Rough figures, taken from calculations and perturbed at random

At the approximate HSE06 level, Ge substituting for Si with substitutional Si on the C site as its nearest neighbour in 4H-SiC (remark: Ge_Si–Si_C(+1) can rearrange into a lower defect; Ge_Si–Si_C(0) can rearrange into a lower defect) shows a ε(+1/0) − E_V of 0.14 eV.
According to approximate HSE06, a complex of Mn at a site normally held by Ga and Li on the Ga sublattice at nearest-neighbour separation in wurtzite GaN has a transition level above valence band (0/-1) of 1.37 eV.
At the approximate HSE06 level, a single Mg atom replacing Hf immediately neighbouring substitutional La on the Hf site in monoclinic HfO2 (remark: the host may rearrange around La_Hf–Mg_Hf(+2); the host may rearrange around La_Hf–Mg_Hf(0)) shows a (+2/0) level measured from the valence band maximum of 0.08 eV.
At the approximate HSE06 level, P on Si's site next to interstitial O in α-quartz SiO2 shows an energy of the 0/-1 transition above the valence band top of 3.47 eV.
At the approximate HSE06 level, the first-neighbour pair formed by a single Ca atom replacing Zr and the Al-on-Zr substitution in monoclinic ZrO2 (remark: the host may rearrange around Al_Zr–Ca_Zr(+1); a lower state of Al_Zr–Ca_Zr(+1) may be missing; the host may rearrange around Al_Zr–Ca_Zr(0)) shows a transition level above valence band (+1/0) of 0.71 eV.
According to approximate HSE06, Au occupying one Si site and Ga at a site normally held by Si on neighbouring sites in silicon has a binding energy (positive if they attract) (Au_Si(0) + Ga_Si(-1) → Au_Si–Ga_Si(-1)) of 0.18 eV.